Task: estimate the ML-r2SCAN result for ScPt2Zn2Cu2 (space group R-3m).
Answer: states at Fermi level with spin-orbit coupling 0.383 per eV per atom

Q: What does ML-r²SCAN with spin–orbit coupling give for Ba₂LiGa₂AtO₉ (space group P-1, No. 2)?
A: The conduction spin splitting is 0.0 meV.